- Zr3GeO8 in No. 71, neutral vacancy on the germanium sublattice, under germanium-rich conditions: ML-r2SCAN meta-GGA formation energy E_f 10.0 eV
- Li3ClBr2 in Cc: ML-r²SCAN+rVV10 electron effective mass m* 0.4 m₀
- LaRu2 contact on Ge (111): ML-r2SCAN meta-GGA areal energy density of the interface -1.3 J/m²
- Sr0.5Pb0.5Ti0.25Ge0.75O3–Y0.5La0.5ScO3 heterointerface, pseudomorphic on SrSnO3(001): an ML model of a dielectric-dependent hybrid+SOC (remark: this method failed a lab check) VBO (Sr0.5Pb0.5Ti0.25Ge0.75O3 relative to La0.5Y0.5ScO3) 0.8 eV
- CaMn2O3 in No. 164: ML-r²SCAN+U compression modulus 142 GPa
- MnCo2Pd2Au in No. 160: ML-r2SCAN meta-GGA estimated VBM–CBM gap 0.0 eV
- Zn(OH)Br in No. 62: ML-r2SCAN meta-GGA static dielectric constant 8
- Ta2NbAl2 in P4/mbm: ML-r2SCAN meta-GGA plasma energy ħω_p 3.7 eV
- RuAl (110)/CaF2 (110) stack: ML-r²SCAN+rVV10 (remark: this method failed a lab check) work of separation 0.6 J/m²
- interface between CaSi and ZrO2: ML-r2SCAN meta-GGA (remark: a learned potential made the glass) unrelaxed work of adhesion 2.6 J/m²
- LiAg3HfSe4 in P-43m: ML-r2SCAN meta-GGA electron effective mass m* 0.3 m₀
- AgIn3As2Se2 in No. 45, migration of the silver interstitial, ion charge: 1, path: the easiest: ML-HSE06 on a learned potential's paths migration barrier Em 0.2 eV
- Y2Ni9Ga in No. 65: ML-r2SCAN meta-GGA estimated VBM–CBM gap 0.0 eV
- Ba4Mn2GaRhO9 in No. 167, at a temperature of 300 K: ML-r2SCAN meta-GGA lattice thermal conductivity κ_pure of isotopically pure material 2.7 W m-1 K-1
- 6H-perovskite Ba3ErRu2O9: ML-r2SCAN meta-GGA static dielectric constant 26
- Fe (110) grown on Zr (0001): ML-r²SCAN+rVV10 (remark: this method failed a lab check) work of separation 4.3 J/m²